Surrogate-model predictions

Compound; Space group; Case; Theory; Remark; Result
zinc-blende InP; -; titanium substituting for indium next to interstitial fluorine; surrogate HSE06; shallow levels aren't counted; +2/0 transition level relative to the CBM (downward) 1.29 eV
bulk 2H-WS2; -; substitutional N on the S site directly beside Hf at a site normally held by W; ML-predicted HSE06; shallow levels aren't counted; energy of the -2/-3 transition below the conduction band bottom 0.17 eV
α-Al2O3; R-3c; chlorine replacing an oxygen atom paired with sulfur at an oxygen site; surrogate HSE06; shallow levels aren't counted; distance of the +1/-1 level below the conduction band 0.46 eV
bixbyite Y2O3; -; Lu on the Y sublattice adjacent to O at an interstitial site; ML-estimated HSE06; shallow levels aren't counted; transition level below conduction band (+2/+1) 5.08 eV
wurtzite AlN; P63mc; Sn on Al's site next to interstitial vanadium (V, which isn't a vacancy); surrogate DFT-HSE06; shallow levels aren't counted; E_CBM - E(3+/4+) 4.55 eV
monoclinic HfO2; -; Li replacing a Hf atom next to an Y_Hf substitution; estimated HSE06; shallow levels aren't counted; CBM-referenced depth of ε(-2/-4) 3.56 eV
bulk 2H-MoS2; -; Zr at a site normally held by Mo in the first coordination shell of a single P atom replacing S; ML-HSE06; shallow levels aren't counted; -1/-2 level below the conduction band minimum 1.04 eV
4H-SiC; -; Hf on Si's site next to interstitial F; estimated HSE06; shallow levels aren't counted; transition level below conduction band (+1/-1) 2.07 eV
monoclinic ZrO2; -; Zr vacancy beside an Al_Zr substitution; ML-estimated HSE06; shallow levels aren't counted; 0/-1 level below the conduction band minimum 4 eV
rutile SnO2; -; nearest-neighbor pair of a Sr atom occupying a Sn site and a Nb_Sn substitution; ML-predicted HSE06; shallow levels aren't counted; distance of the 0/-1 level below the conduction band 1.95 eV
α-quartz SiO2; P3221; Ca_Si-Li_Si pair; ML-estimated HSE06; shallow levels aren't counted; transition level below conduction band (-3/-4) 2.53 eV
InGaZnO4; P2/m; Ga at a site normally held by Zn paired with a vacant Ga site at nearest-neighbour distance, an ordered alloy; ML-predicted HSE06; shallow levels aren't counted; transition level below conduction band (+1/-2) 1.65 eV
beta-Si3N4; P63/m; substitutional La on the Si sublattice next to a V_Si vacancy; ML-HSE06; shallow levels aren't counted; +1/0 transition level relative to the CBM (downward) 4.89 eV
tetragonal stannous oxide; -; complex of a bromine-on-oxygen substitution and a vanadium interstitial; ML-estimated DFT-HSE06; shallow levels aren't counted; (2+/3+) charge transition level below the CBM 0.39 eV
zinc-blende SiGe; F-43m; Mg_Ge-Sc_Si complex, an ordered alloy; ML-estimated HSE06; shallow levels aren't counted; energy of the -1/-3 transition below the conduction band bottom 0.1 eV
rock-salt MgO; -; B on Mg's site next to Sr on Mg's site; estimated HSE06; shallow levels aren't counted; 0/-1 level below the conduction band minimum 0.53 eV